Machine-learning estimates, not calculations

| Formula | Functional | Remark | Interfacial work of separation [J/m^2] |
|---|---|---|---|
| P63/mmc Nb2GaC(10-10) on Fm-3m Yb(110) | surrogate r²SCAN+rVV10 | - | 1.77 |
| Si-ended W5Si3(110) with a Pt(001) overlayer | surrogate r²SCAN+rVV10 | this method has passed no lab check, and failed one on pairs that react | 4.4 |
| Pnma Ca3SiO(110) on P-3m1 Tm2O2S(0001) | surrogate r²SCAN+rVV10 | - | 1.35 |
| MgAl2O4(001) with an Al(111) overlayer | surrogate r²SCAN+rVV10 | this method failed a lab check: a work of adhesion's change between two substrates | 0.48 |
| film of LuIr2(100) on FePt(100) | surrogate r²SCAN+rVV10 | - | 4.15 |
| film of Ba2Nb5O9(001) on PtSi(011) | surrogate r²SCAN+rVV10 | - | 1.53 |
| film of TiSe(10-10) on CdGeAs2(110) | surrogate r²SCAN+rVV10 | this method failed a lab check: work of separation | 0.85 |
| Pm-3m TiIr3(111) on Fm-3m HfN(100) | surrogate r²SCAN+rVV10 | - | 3.62 |
| film of CaZrO3(100) on Rb2S(110) | surrogate r²SCAN+rVV10 | - | 0.89 |
| film of Ta5B6(010) on HfGeO4(112) | surrogate r²SCAN+rVV10 | this method failed a lab check: work of separation | 2.26 |
| film of Ti5Si4(101) on InGaO3(10-12) | surrogate r²SCAN+rVV10 | this method failed a lab check: work of separation | 2.72 |
| film of InSe(0001) (P6_3/mmc) on ScVO4(100) | surrogate r²SCAN+rVV10 | - | 0.28 |
| film of InBi(001) on hexagonal C(0001) | surrogate r²SCAN+rVV10 | - | 0.3 |
| Au(001) on NaTaO3(120) (orthorhombic perovskite structure) | surrogate r²SCAN+rVV10 | this method failed a lab check: a work of adhesion's change between two substrates | 0.59 |
| film of Hf2Si(101) on Ti3AlC2(0001) | surrogate r²SCAN+rVV10 | - | 3.73 |
| film of HfW2(111) on ScB2(0001) | surrogate r²SCAN+rVV10 | - | 8.34 |